formula	space group	theory	plasma frequency [eV]
Si4B4Ir3Pd3	R3m	ML-r2SCAN	3.34
LiMnRh4Al6	P-3m1	ML-r2SCAN	4.13